## CuZn(110) coating on Sc2Si2O7(111)
ML-r²SCAN+rVV10 results
remark: this method failed a lab check
metal–substrate work of adhesion Wa (not exceeding 2σ_metal): 0.7 J/m^2

## rhombohedral AlSbSi2As8Te6 (space group R3, no. 146), interstitial Ag atom
ML-r²SCAN+rVV10, against HSE06's band edges results
deepest defect level measured from the nearest band edge: 0.34 eV

## orthorhombic PrBaF5 (space group Pna21, no. 33)
ML-r2SCAN results
largest shear component of the piezoelectric strain tensor: 16 pC/N

## Sr7MnFe2P7Pt7 (space group Pm)
ML-r2SCAN results
speed of sound (longitudinal): 4.1 km/s